Machine-learning estimates, not calculations

Within estimated r2SCAN+rVV10, V(110) on a monoclinic HfO₂(101̄) substrate (remark: this method failed a lab check: work of separation) is found to have a work of separation per unit area of 2.53 J/m².
ZrRh₃(100) on a Pt(100) substrate was studied in estimated r2SCAN+rVV10, where its work of separation per unit area equals 6.04 J/m².
Within estimated r2SCAN+rVV10, BaAg₅(0001) on a TaP(101) substrate is found to have a work of separation per unit area of 2.03 J/m².
Hf₅Si₃(0001) on a CaAg(010) substrate was studied in estimated r2SCAN+rVV10, where its work of separation per unit area equals 1.88 J/m².
Within estimated r2SCAN+rVV10, Zr₃Si(110) on a LaCuO₃(101̄4) substrate is found to have a work of separation per unit area of 6.72 J/m².
Within estimated r2SCAN+rVV10, LaZn₅(0001) on a cubic ZnS(110) substrate (remark: this method failed a lab check: work of separation) is found to have a work of separation per unit area of 1.05 J/m².
the Mg(0001)/MgO(110) (rock salt structure) interface was studied in estimated r2SCAN+rVV10 (remark: this method failed a lab check: a work of adhesion's change between two substrates), where its interface separation energy equals 1.49 J/m².
Within estimated r2SCAN+rVV10, Pnma YScO3(100) on Fm-3m KF(100) is found to have a work of separation per unit area of 0.7 J/m².
Within estimated r2SCAN+rVV10, I-43d Cu15Si4(110) on Pna21 MgSiN2(100) (remark: this method failed a lab check: work of separation) is found to have a work of separation per unit area of 2.17 J/m².
the Sc(0001)/NiSi₂(111) (fluorite structure) interface was studied in estimated r2SCAN+rVV10 (remark: this method has passed no lab check, and failed one on pairs that react), where its interface separation energy equals 3.45 J/m².
Within estimated r2SCAN+rVV10, Al(100) on a La₂O₂Se(011̄1) substrate (remark: this method failed a lab check: work of separation) is found to have a work of separation per unit area of 0.83 J/m².
Fm-3m SrS(100) on R-3m CuRhO2(10-11) was studied in estimated r2SCAN+rVV10, where its work of separation per unit area equals 0.97 J/m².